Compound  Symmetry  Functional  Young's modulus (Y) [GPa]
TiRhPdIr  Pmmm  ML-r²SCAN  349